Surrogate-model predictions

With ML-estimated DFT-HSE06, we obtain for a hafnium–oxygen divacancy in tetragonal HfSiO₄ (I4₁/amd) a complex binding energy (energy cost of separating the pair) for neutral pair from neutral constituents of 6.15 eV. Calculations on a pair made of S incorporated on the O sublattice and an interstitial Cu atom in β-Ga₂O₃ (C2/m) with ML-DFT-HSE06 yield a complex binding energy (energy cost of separating the pair) for neutral pair from neutral constituents of 0.34 eV. With ML-estimated DFT-r2SCAN, we obtain for Fe migration by the interstitial mechanism in Si3N4 (P63/m) (β-phase, charge +2) a migration barrier of 0.35 eV. With surrogate DFT-HSE06, we obtain for a pair made of Nb incorporated on the Mo sublattice and Sb incorporated on the Mo sublattice in molybdenite (MoS₂) (P6₃/mmc) a complex binding energy (energy cost of separating the pair) for Nb_Mo⁻ + Sb_Mo⁻ → (Nb_Mo-Sb_Mo)²⁻ of -0.47 eV. Calculations on a pair made of Bi incorporated on the C sublattice and In incorporated on the Si sublattice in zinc-blende SiC with surrogate DFT-HSE06 yield a complex binding energy (energy cost of separating the pair) for Bi_C⁺ + In_Si⁰ → (Bi_C-In_Si)⁺ of 1.05 eV. Calculations on a pair made of Nb incorporated on the W sublattice and an interstitial K atom in 2H-WSe₂ (P6₃/mmc) with surrogate DFT-HSE06 yield a complex binding energy (energy cost of separating the pair) for Nb_W⁻ + Kᵢ⁺ → (Nb_W-Kᵢ)⁰ of 0.39 eV. With ML-DFT-r2SCAN, we obtain for diffusion of Ti-site Y via Ti vacancies in rutile TiO₂ (q=-5) a migration barrier of 2.01 eV. Calculations on a pair made of As incorporated on the O sublattice and an interstitial F atom in cuprite (Cu₂O) with ML-estimated DFT-HSE06 (remark: shallow levels aren't counted) yield a (2+/+) thermodynamic transition level above the valence band edge of 0.32 eV. Calculations on a pair made of Ba incorporated on the Zr sublattice and La incorporated on the Zr sublattice in monoclinic ZrO₂ with estimated DFT-HSE06 yield a complex binding energy (energy cost of separating the pair) for neutral pair from neutral constituents of 0.63 eV. Calculations on a pair made of Cu incorporated on the Zr sublattice and Na incorporated on the Zr sublattice in monoclinic hafnium zirconium oxide (HfZrO₄) (Pc) (ordered mixed crystal) with ML-predicted DFT-HSE06 yield a complex binding energy (energy cost of separating the pair) for Cu_Zr⁻ + Na_Zr³⁻ → (Cu_Zr-Na_Zr)⁴⁻ of 0.29 eV. With ML-DFT-HSE06, we obtain for a pair made of C incorporated on the Ca sublattice and an interstitial Cl atom in α-CaF₂ (remark: shallow levels aren't counted) a (2+/+) thermodynamic transition level below the conduction band edge of 7.06 eV. With ML-estimated DFT-HSE06, we obtain for Ge on Si's site next to interstitial Mn in diamond cubic Si (Fd-3m) a complex binding energy (energy cost of separating the pair) for Ge_Si⁰ + Mnᵢ⁰ → (Ge_Si-Mnᵢ)⁰ of 0.02 eV. Calculations on a pair made of I incorporated on the O sublattice and Si incorporated on the Ge sublattice in α-quartz GeO₂ with ML-predicted DFT-HSE06 yield a complex binding energy (energy cost of separating the pair) for Fermi level at the host's own trapped hole's level of 0.12 eV. Calculations on a pair made of Lu incorporated on the Hf sublattice and Sn incorporated on the Hf sublattice in monoclinic HfO₂ (P2₁/c) with estimated DFT-HSE06 yield a complex binding energy (energy cost of separating the pair) for neutral pair from neutral constituents of 0.15 eV. With ML-predicted DFT-HSE06, we obtain for a pair made of Re incorporated on the B sublattice and an interstitial H atom in cubic BN (F4̄3m) a complex binding energy (energy cost of separating the pair) for Re_B²⁺ + Hᵢ⁺ → (Re_B-Hᵢ)³⁺ of -0.95 eV. With ML-DFT-HSE06, we obtain for Ca on Be's site next to Mo on Be's site in wurtzite BeO (P63mc) (remark: shallow levels aren't counted) a (2+/+) thermodynamic transition level above the valence band edge of 3.91 eV.